crystal	space group	functional	predicted band gap [eV]
tetragonal ordered BaNi<sub>2</sub>Sb<sub>1.5</sub>As<sub>0.5</sub>	P-4m2	ML-r2SCAN meta-GGA	0.00